Read every value below as a machine-learned estimate of what the stated method would give, not as a calculation or measurement. Some random noise has been added.

According to surrogate r2SCAN, the segregation energy (negative when the best interface site is more stable than a site inside the semiconductor) for In on the Ge sublattice sitting between the ScGe film and the Ge(111) surface (remark: an idealized interface) equals about -1.0 eV.
For Li at an interstitial site at the plane of contact between Pd and Si(111) (remark: an idealized interface), the segregation energy per atom (most stable interface position minus a position inside the semiconductor) expected from surrogate r2SCAN is -0.82 eV.
The surrogate r2SCAN prediction for the segregation energy (best interface site versus semiconductor bulk, negative values favour pile-up) of the Cu/Si(111) heterointerface hosting an interstitial Zn atom (remark: an idealized interface) is about -0.7 eV.
This section concerns one Au atom in an interstitial position at the interface that Si(110) forms with Mo3Ga (remark: an idealized interface), whose interface segregation energy (referenced to the dopant inside the semiconductor, negative if the best interface site attracts it) in surrogate r2SCAN is -2.35 eV.
For a system consisting of an extra Ag atom between lattice sites at the ZrGe (FeB type)/Ge(001) interface (remark: an idealized interface), the surrogate r2SCAN interface segregation energy (lowest-energy interface site minus semiconductor bulk site) is -1.88 eV.
For Fe at an interstitial site at the junction of Re (hcp) and SiGe(110) (remark: an idealized interface), we find the surrogate r2SCAN interfacial dopant segregation energy to be -2.7 eV.
The surrogate r2SCAN best-site segregation energy (interface minus semiconductor interior) for Ti on Ge(001) with Ta at an interstitial site at the interface (remark: an idealized interface) is about -4.0 eV.
Here the segregation energy for one B atom in an interstitial position in the interfacial region of Ti2N/SiGe(001) (remark: an idealized interface) is given by surrogate r2SCAN as -2.74 eV.
For Ga substituting for Si at the junction of VN and Si(001) (remark: an idealized interface), the surrogate r2SCAN dopant segregation energy (best interface site relative to the semiconductor interior, negative if the interface is preferred) is -0.5 eV.
The surrogate r2SCAN number for the interface segregation energy (lowest-energy interface site minus semiconductor bulk site) of the TixSi1−xO2 (x = 0.8)/SiGe(001) heterointerface hosting the Cl_i defect (remark: an idealized interface; a learned potential made the glass) is -1.9 eV.
If surrogate r2SCAN is used for Zr at an interstitial site at an interface site in the W/SiGe(110) stack (remark: an idealized interface), the resulting interfacial segregation energy (energy at the preferred interface site, taking the semiconductor interior as zero) is -3.0 eV.
